Surrogate-model predictions for known or invented materials (not calculations).

ML-r²SCAN+rVV10 predicts that InAsS glass (atomic ratio In:As:S = 11:43:46) (remark: a learned potential made the glass) has a density of 3.88 g/cm³.